Learned estimates of DFT results for possibly hypothetical materials (not simulated directly)

Calculations on amorphous Mg89Si11 oxynitride with 16% N with ML-r2SCAN+rVV10 (remark: a learned potential made the glass) yield a gravimetric density of 2.88 g/cm³. Calculations on K2VPN4 in I-4, tetragonal with ML-r2SCAN yield a conduction-band effective mass of 1.66 m_0. Calculations on I4/mmm La2BiO2(101) on R-3m Ba2NF(10-14) with ML-r2SCAN+rVV10 with HSE06 band edges (remark: this method failed a lab check) yield a Schottky barrier height for electrons of 0.56 eV. With ML-r2SCAN, we obtain for TiVIr2 in Cmcm, orthorhombic an electron-phonon resistivity at 300 K of 39.8 micro-ohm cm. With ML-PBEsol, we obtain for the (120) surface of CaCrCuAs2 in Amm2 a work function of 4.10 eV. With ML-r2SCAN+rVV10, we obtain for HgAu3I3 in C2/m, monoclinic a valence-band hole effective mass of 0.66 m_0. With ML-r2SCAN, we obtain for glassy S-Ti-Se (47 at.% Ti and 5 at.% Se, balance S) (remark: a learned potential made the glass) a zero-frequency dielectric constant of 21.8. With ML-r2SCAN, we obtain for an isolated Hf solute atom in Nb an enthalpy of solution from the pure element of 0.28 eV. With ML-r2SCAN+rVV10, we obtain for glassy Se-Zn-Sb (32 at.% Zn and 9 at.% Sb, balance Se) (remark: a learned potential made the glass) a gravimetric density of 4.91 g/cm³. Calculations on P63mc CdSe(0001)A on R-3m RbHoS2(10-14) with ML-r2SCAN+rVV10 (remark: this method failed a lab check) yield a work of separation (WoS) of 0.61 J/m². Calculations on ScZrTa4N4 in R-3m, rhombohedral with ML-r2SCAN yield a bulk modulus B of 272 GPa. With ML-r2SCAN+rVV10, we obtain for Rb2Bi4S7 (10-1) in P-1, triclinic an ionization potential of 4.71 eV.